All results below come from a machine-learned surrogate that estimates what the named method would give; none is a calculation or measurement. Some random noise has been added.

At the ML-r2SCAN level, the interfacial work of separation (both surfaces relaxed, impurity retained by the one that binds it more strongly) for the Al(111)/V-ended VB2(0001) (aluminium diboride structure) interface with 11.4 C atoms per square nanometre (remark: not checked against measurements) is about 4.3 J/m2.
The short answer is that the ML-r2SCAN+rVV10 relaxed work of adhesion for the TiN(001)/MnP-type PtSi(011) boundary decorated with S at 10.3 atoms per nm² (remark: this method has passed no lab check, and failed one on pairs that react) is 1.6 J/m2.
ML-r2SCAN relaxed film-substrate work of separation for the interface between La(001) and B-ended aluminium diboride-type TiB2(0001) containing an amount of S equivalent to 1.29 ML (remark: not checked against measurements): 1.5 J/m².
For an interface holding 8.6 atoms of F per square nanometre between W(110) and N-ended TaN(11-21) (ε-TaN structure) (remark: this method has passed no lab check, and failed one on pairs that react), we find the ML-r2SCAN+rVV10 interfacial work of separation to be 1.1 J/m2.
As for Fe(110) deposited over 9.1 atoms of Si per square nanometre on NaCl(110) (rock salt structure) (remark: not checked against measurements), the work of separation (relaxed, with the impurity staying on whichever surface gives the lower energy) with ML-r2SCAN comes out at 0.12 J/m2.
[ML-r2SCAN+rVV10] The work of separation (relaxed, with the impurity staying on whichever surface gives the lower energy) for the Os(0001)/B-ended aluminium diboride-type NbB2(0001) interface with 3.4e14 B atoms per square centimetre (remark: this method has passed no lab check, and failed one on pairs that react) is 4.1 J/m2.
The value we adopt for the ML-r2SCAN relaxed separation work of a layer of Zn(0001) on a substrate of W-ended WC(0001) (tungsten carbide structure) with 0.11 ML of B sandwiched between them (remark: not checked against measurements) is 2.7 J/m2.
Note that the ML-r2SCAN+rVV10 relaxed work of separation for Sn(100) bonded to MoSi-ended A15-type Mo3Si(001) with an amount of S equivalent to 0.80 ML in between (remark: this method has passed no lab check, and failed one on pairs that react) is 0.31 J/m2.
Entry for an interface holding B at 3.6 atoms per nm² between Cd(0001) and YF3(010) (β-YF3 structure) (remark: this method failed a lab check: a work of adhesion's change between two substrates): ML-r2SCAN+rVV10 work of separation (relaxed separated slabs minus the joined interface, per unit area, with the impurity on its preferred side) = 0.23 J/m².
When Pt(111) on spinel-type MgAl2O4(001) with 13.1 H atoms per square nanometre where the two meet (remark: not checked against measurements) is treated with ML-r2SCAN, the work of separation is 0.19 J/m².
The ML-r2SCAN+rVV10 functional places the separation energy per unit area (after relaxation, impurity kept on the side that minimizes the energy) for the W(110)/LaAlO3(11-20) (rhombohedral perovskite structure) stack with C impurities at 3.7e14 cm⁻² between the layers (remark: this method failed a lab check: a work of adhesion's change between two substrates) at 1.8 J/m².
The work of separation (relaxed, with the impurity staying on whichever surface gives the lower energy) obtained with ML-r2SCAN for the Ca(111)-on-N-ended ε-Fe2N-type Ta2N(11-21) interface carrying F at an areal density of 9.8 nm^-2 (remark: not checked against measurements) is 1.48 J/m².
In ML-r2SCAN+rVV10, the relaxed separation work associated with In(101) bonded to polar orthorhombic hafnia-type HfO2(100) with N at 0.62 monolayer coverage in between (remark: this method failed a lab check: a work of adhesion's change between two substrates) is 1.1 J/m2.
For a system consisting of Sc-ended aluminium diboride-type ScB2(11-21) covered first with a sheet density of 9.5e14 Si atoms per cm² and then with NiAl(110) (remark: not checked against measurements), the ML-r2SCAN work of adhesion (energy per area to part the interface into relaxed surfaces, leaving the impurity where the energy is lower) is about 2.1 J/m2.
ML-r2SCAN+rVV10 | an overlayer of Ag(111) on YF3(111) (β-YF3 structure) with H at a coverage of 0.38 ML at the buried interface (remark: this method failed a lab check: a work of adhesion's change between two substrates) | relaxed separation work | 0.5 J/m2
